The numbers that follow are not calculations or measurements: all are machine-learned estimates of what the specified method would give. Some random noise has been added.

ML-r²SCAN interface segregation energy for a single Se atom replacing Si at an interface site in the ZrGe2/Si(001) stack (remark: an idealized interface): -2.2 eV.
The ML-r2SCAN+rVV10 number for the relaxed work of adhesion of Sn(100) deposited over H at a dose of 9.2e14 cm^-2 on SnO2(101) (rutile type) (remark: this method failed a lab check: a work of adhesion's change between two substrates) is 0.4 J m⁻².
Going by ML-r²SCAN, the impurity-modified work of separation for the interface between Rh(111) and La2SiO5(100) (X1 oxyorthosilicate type) containing 0.41 ML of Al (remark: not checked against measurements) should be about 0.9 J m⁻².
For SrF2(111) (fluorite type) covered first with 3/4 ML of S and then with Cr(110) (remark: this method failed a lab check: a work of adhesion's change between two substrates), ML-r2SCAN+rVV10 gives the relaxed separation energy per unit area as 0.4 J m⁻².
Based on ML-HSE, the Eb (positive if bound) for neutral pair from neutral constituents for a nearest-neighbor Cl_As–Cr_i pair in CuAu-I ordered InGaAs2 (P-4m2, tetragonal, compositionally ordered alloy) is estimated at about 0.3 eV.
Within the ML-r2SCAN+rVV10 approximation, the impurity-modified work of separation for VB(111) (CrB type) coated with Pd(111), with 5.7e14 atoms/cm² of Zr at the boundary (remark: this method has passed no lab check, and failed one on pairs that react) takes the value about 3.5 J m⁻².
When the Ca/Si(111) heterointerface hosting Nb at an interstitial site (remark: an idealized interface) is treated with ML-r²SCAN, the interfacial segregation energy is about -1.3 eV.
If you need the bulk-to-interface transfer energy (dopant energy at the best interface site minus that in the semiconductor) for an interstitial Al atom at the interface of ZrGe on Ge(110) (remark: an idealized interface), ML-r²SCAN gives -2.29 eV.
The short answer is that the ML-r2SCAN+rVV10 relaxed work of separation (impurity left on the energetically preferred surface) for a film of Sn(100) on Ga2O3(100) (β-gallia structure) with H at a coverage of 2/3 ML at the interface (remark: this method failed a lab check: a work of adhesion's change between two substrates) is 0.3 J m⁻².
The short answer is that the ML-r2SCAN+rVV10 work of separation (relaxed separated slabs minus the joined interface, per unit area, with the impurity on its preferred side) for the Co(0001)/Al-terminated Ti2AlN(0001) (211 MAX type) interface with 8.7 atoms/nm² of F (remark: this method has passed no lab check, and failed one on pairs that react) is about 2.5 J m⁻².
Going by ML-r²SCAN, the best-site segregation energy (interface minus semiconductor interior) for substitutional Al on the Si site placed at the NbGe2 (CrSi2 type)-on-Si(111) interface (remark: an idealized interface) should be -1.4 eV.
With ML-HSE, the binding energy Eb (> 0 is attractive) for neutral defects for the Sc-Te pair (Sc_{Ga}–Te_{As}) in CuAu-I ordered In0.5Ga0.5As (an ordered alloy) is 0.5 eV.
Within the ML-r²SCAN approximation, the segregation energy (energy change on moving the dopant from inside the semiconductor to its most stable interface site) for the N_i defect at the interface that Si(111) forms with V3Sn (remark: an idealized interface) takes the value -1.2 eV.
The table lists the ML-HSE Eb for neutral defects (energy cost of separating the pair) for Ti on Ge's site next to W on Ge's site in diamond-cubic Ge (Fd-3m) as about 1.32 eV.
In ML-r²SCAN, the segregation energy (minimum dopant energy over interface sites minus its energy within the semiconductor) associated with an interstitial Mo atom at the interface of Si(110) with an overlayer of Sr5Ge3 (relaxed from COD 8101451) (remark: an idealized interface) is -2.0 eV.
